## LaGa0.25Sc0.75O3/PbHfO3 heterostructure, pseudomorphic on SrSnO3(001)
an ML model of a dielectric-dependent hybrid+SOC results
remark: this method failed a lab check
band offset CBM(PbHfO3) − CBM(LaGa0.25Sc0.75O3): -2.15 eV